double-layer HfNbS4
functional: ML-r²SCAN+rVV10
remark: this method failed a lab check
separation energy per unit area: 0.325 J/m2

InxAl1−xAs (x = 0.1875)/InxAl1−xAs (x = 0.875), strained to GaAs (110)
functional: ML-HSE06 + SOC
remark: this method failed a lab check
conduction band discontinuity ΔEc (positive if higher in In0.875Al0.125As): -0.52 eV

a-Ba0.48Ti0.27Y0.25O0.849N0.364
functional: ML-r²SCAN with HSE06's shift
remark: a learned potential made the glass; this method failed a lab check
estimated optical gap E_opt from Tauc extrapolation: 3.27 eV

crystalline ScWN2 on amorphous Al2O3
functional: ML-r2SCAN
remark: a learned potential made the glass; this method failed a lab check
effective workfunction Φ_eff: 4.15 eV

β-(AlxGa1−x)2O3 (x = 0.625)/β-Al0.75In0.5Ga0.75O3, strained to β-Al0.25Ga1.75O3 (001)
functional: an ML model of a dielectric-dependent hybrid + SOC
remark: this method failed a lab check
valence band discontinuity ΔEv (positive if higher in β-Al1.25Ga0.75O3): -0.37 eV

amorphous As23Ga15S51Se11
functional: an ML model of a learned potential
mass density: 3.36 g/cm³

Fm-3m ZrO2(111) on Pm-3m PbTiO3(100)
functional: ML-r²SCAN+rVV10 with HSE06 band edges
valence band discontinuity ΔEv (positive if higher in ZrO2): -0.93 eV

ZrNb14Ir in Cmmm
functional: ML-r2SCAN
estimated energy band gap: 0.00 eV

C8H11NO7 in R3
functional: ML-r2SCAN
average linear thermal expansion coefficient at 300 K: 20.7 ×10⁻⁶ K⁻¹

Pna2_1 CdP2(100) on top of Fm-3m CaO(100), fit 2
functional: ML-r²SCAN+rVV10
remark: this method failed a lab check
work of separation per unit area: 0.58 J/m2

InAs1−xPx (x = 0.3125)/In0.0625Ga0.9375As0.4375Sb0.5625, strained to InP (110)
functional: ML-HSE06 + SOC
remark: this method failed a lab check
valence band discontinuity ΔEv (positive if higher in InAs0.6875P0.3125): -0.45 eV

RuAl(110) on a Ti-terminated PbTiO3(100) substrate
functional: ML-r²SCAN+rVV10
remark: this method failed a lab check
interface separation energy: 1.73 J/m2